Properties predicted by machine learning for real and hypothetical materials (not first-principles results)

Calculations on La2TaCo (space group P4/mmm) with ML-r²SCAN yield a spin polarization of the current of 5 %.

With ML-PBEsol+U, we obtain for CaIrTeO6 (space group P42nm) a maximum shear piezoelectric response d$_{shear}$ of 4 pC/N.

Calculations on a neutral Bi vacancy in Bi4Si23 (space group Pm-3n) (Bi-rich) with ML-r²SCAN yield a defect formation energy (no ionic relaxation) of 1.7 eV.

Calculations on Ca6RhIr5 (space group P2/m) with ML-r²SCAN yield a −ε$_1$/ε$_2$ at 633 nm of 0.9.

With ML-r2SCAN+U shifted to the HSE06 gap, we obtain for Al$_5$La$_3$MnO$_{14}$ (space group P321) a coefficient of direct absorption for 589 nm light of 0 per μm.

With ML-r2SCAN+U, we obtain for Eu$_3$Fe$_4$MgMn$_2$O$_{14}$ (space group I4/mmm) a C$_{11}$ of 288 GPa.

With ML-r2SCAN+rVV10, we obtain for Br$_5$CdLiRb$_2$ (space group Cmc2$_1$) an energy separation to the next conduction band of 0.7 eV.

Calculations on Ca$_3$Ga$_3$Ge$_2$O$_{14}$Sb (space group P321) with ML-r²SCAN yield a largest squared electromechanical coupling coefficient for thickness vibration of 0.6 %.

Calculations on PbAl2S3 (space group P-3m1) with ML-r²SCAN yield a v$_l$ of 4.4 km/s.

Calculations on Mg$_5$STe$_4$ (space group P3m1) with ML-r2SCAN+rVV10 and r2SCAN yield an IR intensity summed over all modes of 3016 km/mol.

Calculations on Cr$_{12}$Ga$_2$Se$_{24}$Zn$_3$ (space group I-4m2) with ML-r²SCAN yield a valence-band hole effective mass within the ab plane of 2.8 m_e.

Calculations on PtS$_6$Si$_2$ (space group C2) with ML-r2SCAN+rVV10 yield a v$_l$ of 4.0 km/s.